{"compound": "Ti13W2O32", "space_group": "C2", "method": "ML-r2SCAN", "electron effective mass [m0]": 2.33}
{"compound": "BeGe₂MgRb₆Se₈", "space_group": "P2₁, #4", "method": "ML-r2SCAN+rVV10", "electron effective mass [m0]": 1.75}
{"compound": "AgGe₂Se₆Tm", "space_group": "R3̄, #148", "method": "ML-r2SCAN+rVV10", "electron effective mass [m0]": 0.58}
{"compound": "CaFeO₆SbSr", "space_group": "P4bm, #100", "method": "ML-r2SCAN+U", "electron effective mass [m0]": 3.6}
{"compound": "CoGaGeO4", "space_group": "P4122", "method": "ML-r2SCAN+U", "electron effective mass [m0]": 0.33}
{"compound": "terbium technetium oxide Tb₂Tc₂O₇", "space_group": "P3, #143", "method": "ML-r2SCAN", "electron effective mass [m0]": 3.6}
{"compound": "ClCsO₇Pb₂V₂", "space_group": "P1̄, #2", "method": "ML-r2SCAN+U", "electron effective mass [m0]": 6.1}
{"compound": "sodium gallium selenide NaGaSe₂", "space_group": "I4/mcm, #140", "method": "ML-r2SCAN+rVV10", "electron effective mass [m0]": 0.30}
{"compound": "K2Li2Be4CrC6N9", "space_group": "Fm-3m", "method": "ML-r2SCAN", "electron effective mass [m0]": 2.43}
{"compound": "C20H18O8", "space_group": "P-1", "method": "ML-r2SCAN+rVV10", "electron effective mass [m0]": 5.3}
{"compound": "Cs3Sb2(NO3)3F6", "space_group": "C2/c", "method": "ML-r2SCAN", "electron effective mass [m0]": 8.3}
{"compound": "thallium mercury fluoride TlHgF₃", "space_group": "P2₁/m, #11", "method": "ML-r2SCAN+rVV10", "electron effective mass [m0]": 0.83}
{"compound": "KO₁₂P₄Tb", "space_group": "P2₁/c, #14", "method": "ML-r2SCAN", "electron effective mass [m0]": 0.54}
{"compound": "C₁₈H₁₂Cl₂MnN₆", "space_group": "C2, #5", "method": "ML-r2SCAN+rVV10", "electron effective mass [m0]": 6.6}
{"compound": "rubidium lithium thorium oxide RbLiThO₃", "space_group": "Cmcm, #63", "method": "ML-r2SCAN", "electron effective mass [m0]": 0.58}
{"compound": "Gd2Er2MoRu3O16", "space_group": "I41/acd", "method": "ML-r2SCAN+U", "electron effective mass [m0]": 3.6}
{"compound": "magnesium copper oxide Mg₁₀CuO₁₁", "space_group": "P1̄, #2", "method": "ML-r2SCAN+U", "electron effective mass [m0]": 12.3}
{"compound": "Ca₂CuF₁₉S₂", "space_group": "Cmmm, #65", "method": "ML-r2SCAN", "electron effective mass [m0]": 10.0}
{"compound": "AgPtSbTe3", "space_group": "P212121", "method": "ML-r2SCAN", "electron effective mass [m0]": 0.38}
{"compound": "H₅P₇", "space_group": "P2₁/c, #14", "method": "ML-r2SCAN+rVV10", "electron effective mass [m0]": 1.41}
{"compound": "cesium cerium silver telluride CsCe₂Ag₃Te₅", "space_group": "Cmcm, #63", "method": "ML-r2SCAN+rVV10", "electron effective mass [m0]": 8.7}
{"compound": "GeS₇SnTl₂U", "space_group": "Cmc2₁, #36", "method": "ML-r2SCAN+rVV10", "electron effective mass [m0]": 8.8}
{"compound": "potassium tantalum tungsten sulfide KTaW₆S₁₄", "space_group": "P6̄, #174", "method": "ML-r2SCAN+rVV10", "electron effective mass [m0]": 1.88}
{"compound": "Br₂Cl₁₄Co₄Hg₂W", "space_group": "C2/m, #12", "method": "ML-r2SCAN+U+rVV10", "electron effective mass [m0]": 8.3}